Estimated by a model fitted to DFT

{"compound": "h-BN", "system": "N–Ga defect pair (N_B–Ga_N)", "method": "ML-estimated HSE", "remark": "shallow levels aren't counted", "trap level Et − Ev (0/−) [eV]": 4.03}
{"compound": "orthorhombic HfO2", "space_group": "Pca2_1", "system": "Ti–Sn defect pair (Ti_Hf–Sn_Hf)", "method": "ML-estimated HSE", "remark": "shallow levels aren't counted", "trap level Et − Ev (0/−) [eV]": 3.75}
{"compound": "monoclinic HfZrO4", "space_group": "Pc", "system": "O–La defect pair (O_i–La_Hf), ordered alloy phase", "method": "ML-predicted HSE", "remark": "shallow levels aren't counted", "trap level Et − Ev (2+/+) [eV]": 0.65}
{"compound": "beta-Ga2O3", "space_group": "C2/m", "system": "Ca on Ga's site next to Nb on Ga's site", "method": "estimated HSE", "remark": "shallow levels aren't counted", "trap level Et − Ev (+/0) [eV]": 3.3}
{"compound": "zircon-type HfSiO4", "system": "In–C defect pair (In_Si–C_Hf)", "method": "estimated HSE", "remark": "shallow levels aren't counted", "trap level Et − Ev (4−/5−) [eV]": 6.59}
{"compound": "θ-Al2O3", "space_group": "C2/m", "system": "P–Ca defect pair (P_O–Ca_Al)", "method": "ML-predicted HSE", "remark": "shallow levels aren't counted", "trap level Et − Ev (5+/4+) [eV]": 0.12}
{"compound": "rutile SnO2", "space_group": "P42/mnm", "system": "Sb on Sn's site next to interstitial C", "method": "surrogate HSE", "remark": "shallow levels aren't counted", "trap level Et − Ev (3+/+) [eV]": 2.16}
{"compound": "argutite (GeO2)", "system": "C–C defect pair (C_O–C_O)", "method": "estimated HSE", "remark": "shallow levels aren't counted", "trap level Et − Ev (2+/+) [eV]": 2.45}